Machine-learning estimates, not calculations

With surrogate r2SCAN+rVV10, we obtain for LaAsTe (001) with a LuIr2 (100) overlayer (remark: this method failed a lab check: work of separation) a work per unit area to separate the interface into two free surfaces of 2 J/m^2.
Calculations on AgGaTe2 (101) with a Co2Si (101) overlayer with surrogate r2SCAN+rVV10 (remark: this method failed a lab check: work of separation) yield a work per unit area to separate the interface into two free surfaces of 1.9 J/m^2.
With surrogate r2SCAN+rVV10, we obtain for the diamond-structured C (001)/Na (110) interface (remark: this method failed its lab check) a reversible work per unit area to separate the interface into two free surfaces of 1.2 J/m^2.
With surrogate r2SCAN+rVV10, we obtain for AgAlSe2 (101) with a Cs (110) overlayer (remark: this method failed a lab check: work of separation) a work per unit area to separate the interface into two free surfaces of 0.9 J/m^2.
With surrogate r2SCAN+rVV10, we obtain for Pt3Si (110) with a Mo5Ge3 (101) overlayer a work per unit area to separate the interface into two free surfaces of 3.5 J/m^2.
Calculations on LaH2 (110) with a W2B (211) overlayer with surrogate r2SCAN+rVV10 yield a work per unit area to separate the interface into two free surfaces of 2 J/m^2.
With surrogate r2SCAN+rVV10, we obtain for P63/mmc Tc(0001) on I4/mcm CuAl2(101) a work per unit area to separate the interface into two free surfaces of 3.9 J/m^2.
Calculations on Cu3Al (001) with a ZrNi3 (10-11) overlayer with surrogate r2SCAN+rVV10 yield a work per unit area to separate the interface into two free surfaces of 4.1 J/m^2.
With surrogate r2SCAN+rVV10, we obtain for CaPtF6 (01-12) with a LaB6 (111) overlayer (remark: this method failed a lab check: work of separation) a work per unit area to separate the interface into two free surfaces of 1.1 J/m^2.
Calculations on the Nb2C (01−12)/Cd (0001) interface with surrogate r2SCAN+rVV10 (remark: this method has passed no lab check, and failed one on pairs that react) yield a reversible work per unit area to separate the interface into two free surfaces of 2.4 J/m^2.
With surrogate r2SCAN+rVV10, we obtain for Pm-3n Cr3Si(100) on P63/mmc Zn(0001) a work per unit area to separate the interface into two free surfaces of 2.9 J/m^2.
Calculations on V(110) on Ni2B(112) (CuAl2 structure) with surrogate r2SCAN+rVV10 (remark: this method has passed no lab check, and failed one on pairs that react) yield a reversible work per unit area to separate the interface into two free surfaces of 5.4 J/m^2.